ML estimates.

We ran ML-HSE06+D3 on Li3Ca(HPO4)(PO4) (Cm) and found that its estimated band-gap energy is 7.54 eV.

When LiBa4CuO10C2 (I-42m) is calculated with ML-HSE, the estimated band-gap energy is 2.78 eV.